The numbers that follow are not calculations or measurements: all are machine-learned estimates of what the specified method would give. Some random noise has been added.

The estimated r2SCAN data give the interfacial segregation energy for a single Sc interstitial at the buried interface of Ir2Si-covered Si(111) (remark: an idealized interface) as -4.5 eV.
The predicted separation energy per unit area (after relaxation, impurity kept on the side that minimizes the energy) for Zr-ended orthorhombic perovskite-type SrZrO3(010) covered first with 13.4 atoms/nm² of F and then with TiN(001) (remark: not checked against measurements), using estimated r2SCAN, is about 0.77 J/m2.
Based on estimated r2SCAN, the dopant segregation energy for Be on a host lattice site at the interface of Ni3Sb on Si(111) (remark: an idealized interface) is estimated at -1.8 eV.
According to estimated HSE06, the pairwise binding energy for the nearest-neighbour configuration of substitutional Sb on the As site and Si substituting for As in BAs (remark: all defects neutral) equals 0.2 eV.
Our estimated HSE06 estimate of the neutral-pair binding energy for Sc on the Si sublattice in the first coordination shell of Li occupying one Ge site in SiGe (F-43m) is 2.9 eV.
We report the estimated HSE06 neutral-pair binding energy for one Si atom in place of a host N atom in the first coordination shell of the Cr_i defect in wurtzite AlN as about 6.1 eV.
Checked the estimated r2SCAN dopant segregation energy for Zn at an interstitial site located at the SiGe(110)/V3Ge boundary (remark: an idealized interface) and got -1.91 eV.
For the Li interstitial in the interfacial region of TiPt3 (relaxed from COD 1539263)/Ge(001) (remark: an idealized interface), we find the estimated r2SCAN segregation energy to be about -1.1 eV.
If you need the pair binding strength (energy by which the neutral pair lies below its separate neutral constituents) for the nearest-neighbour configuration of the H interstitial and the Br-on-N substitution in bulk hexagonal BN, estimated HSE06 gives 2.43 eV.
System: Co on the Be sublattice paired with one Ta atom in place of a host Be atom at nearest-neighbour distance in BeO (P63mc); functional: estimated HSE06; pairing energy (isolated neutral defects minus neutral pair, positive if bound): 2.5 eV.
